Neural-network predictions.

* SbAl (space group Pm-3m), Al and Sb on each other's sites, charge: 0: ML-DFT-r2SCAN ΔE for site exchange of a nearby atom pair 1.30 eV
* Zr15IrO32 (space group P1), (111) surface, from the bulk band edges: ML-DFT-r2SCAN ionization potential 5.64 eV
* InAs1−xPx (x = 0.625)/GaSb heterojunction, coherently strained to (001)-oriented GaSb: ML-HSE06 + SOC (remark: this method failed a lab check) conduction band offset Ec(GaSb) − Ec(InAs0.375P0.625) 0.60 eV
* Te0.33As0.28Si0.14Ga0.13Se0.12 glass: an ML model of a learned potential volumetric mass density 4.60 g/cm^3
* strontium yttrium telluride SrYTe2 (space group R-3m): ML-r2SCAN+rVV10 B0 50.5 GPa
* ordered Mg0.5Zn0.5Al4Ga4Pt6 (space group R-3): ML-DFT-r2SCAN B0 156 GPa
* LaInO3(100) with an AgMg(110) overlayer: ML-r2SCAN+rVV10 (remark: this method failed a lab check) interfacial cleavage energy 1.63 J m-2
* yttrium silicon scandium oxynitride glass (Si/(Y+Si+Sc) = 0.41, Sc/(Y+Si+Sc) = 0.05, N/(N+O) = 0.37): ML-DFT-r2SCAN (remark: a learned potential made the glass) energy of formation (E_form) -2.70 eV per atom